ML-r²SCAN gives ScPt2B2C in I4/mmm (remark: without LO-TO splitting) a maximum zone-center phonon frequency (no LO-TO splitting) of 1370 cm⁻¹.

ML-r²SCAN gives ZrIrAs in F-43m (remark: without LO-TO splitting) a maximum zone-center phonon frequency (no LO-TO splitting) of 215 cm⁻¹.

ML-r²SCAN predicts that Cs2HPO4·2H2O in P21/c (remark: without LO-TO splitting) has a maximum zone-center phonon frequency (no LO-TO splitting) of 3450 cm⁻¹.

ML-r²SCANh gives ScGa2N3 in Cmc21 (remark: without LO-TO splitting) a maximum zone-center phonon frequency (no LO-TO splitting) of 719 cm⁻¹.

ML-r²SCAN predicts that RuPd7Pt4 in P-3m1 (remark: without LO-TO splitting) has a maximum zone-center phonon frequency (no LO-TO splitting) of 240 cm⁻¹.

ML-r²SCAN+U gives Cs4NaPu3O12 in Pba2 (remark: without LO-TO splitting) a maximum zone-center phonon frequency (no LO-TO splitting) of 767 cm⁻¹.

ML-r²SCAN+rVV10 gives C19H15NO3S in P-1 (remark: without LO-TO splitting) a maximum zone-center phonon frequency (no LO-TO splitting) of 3158 cm⁻¹.

ML-r²SCANh predicts that ordered Sn0.5Ge0.5O in P2221 (remark: without LO-TO splitting) has a maximum zone-center phonon frequency (no LO-TO splitting) of 663 cm⁻¹.